Task: estimate the ML-DFT (r2SCAN) result for CrMnTa$_{2}$ (space group P4/mmm).
Answer: plasma frequency 5.45 eV

Q: What does ML-DFT (r2SCAN) give for Ba$_{4}$Cu$_{2}$RhZn (space group P$\bar{6}$m2)?
A: The plasma frequency is 2.42 eV.

Task: estimate the ML-DFT (r2SCAN) result for Pt$_{2}$Sn$_{3}$Y$_{3}$ (space group Cmcm).
Answer: plasma frequency 2.81 eV

Q: What does ML-DFT (r2SCAN) give for CaPt$_{2}$Zr$_{2}$ (space group I4/mmm)?
A: The plasma frequency is 3.61 eV.

Q: What does ML-DFT (r2SCAN) give for Au$_{3}$Ca$_{12}$MgPd$_{2}$ (space group P2$_{1}$/m)?
A: The plasma frequency is 2.30 eV.

Q: What does ML-DFT (r2SCAN) give for NbS$_{6}$Ta$_{2}$ (space group P$\bar{3}$1m)?
A: The plasma frequency is 3.20 eV.

Task: estimate the ML-DFT (r2SCAN) result for InNiPd$_{4}$ (space group Pmmm).
Answer: plasma frequency 4.47 eV

Task: estimate the ML-DFT (r2SCAN) result for GaNb$_{2}$Y (space group Cmcm).
Answer: plasma frequency 3.53 eV